Estimates from a network trained on simulations for known or invented materials (not simulated directly):

compound	symmetry	system	theory	remark	result
(10-11)-oriented hexagonal Ti₃GeN₂ surface	P6₃/mmc	-	ML-DFT (r2SCAN)	-	surface energy σ 1.7 J/m2
monoclinic Ga₃Te₂S	Cm	missing gallium atom (v_Ga), in the growth limit that most favours this defect	ML-r2SCAN with HSE06 band edges	further charges may be stable	formation energy with the Fermi level at midgap 1.2 eV
triclinic C₁₇H₉BrO₃	P-1	-	ML-hybrid DFT (HSE06)	-	estimated electronic band gap 2.9 eV
LiPd3In4	P1	(101) surface	ML-DFT (r2SCAN)	-	electron work function 4.0 eV
crystalline Sr on amorphous SiO2	-	-	ML-DFT (r2SCAN)	a learned potential made the glass; this method failed a lab check	effective work function 2.8 eV
Rh6Zn2B	Fm-3m	B and Rh on each other's sites, charge: 0	ML-DFT (r2SCAN)	-	defect formation energy E_form of a closely spaced antisite pair 3.0 eV
amorphous As₃₆Se₅₀Si₁₄	-	-	ML-hybrid DFT (HSE06)	a learned potential made the glass	estimated band gap excluding tail states 2.3 eV
orthorhombic ZrSi₂(010)/tetragonal SnF₄(001) stack	-	-	ML-r2SCAN+rVV10 with HSE06 band edges	this method failed a lab check	ΦBn 0.0 eV
tetragonal LiZnAsO₄	I-4	-	ML-DFT (r2SCAN)	-	bulk modulus B0 59 GPa
(001)-oriented triclinic Cs₃Sr₁₇Y₃As₁₂P₈ surface	P1	-	ML-r2SCAN+rVV10	-	surface energy σ 0.4 J/m2
RuAl	Pm-3m	(110) surface	ML-DFT (r2SCAN)	-	surface energy σ 2.5 J/m2
tetragonal Y₂BiO₂(103) deposited on cubic LiF(100)	-	-	ML-r2SCAN+rVV10	this method failed a lab check	work of separation W_sep 0.5 J/m2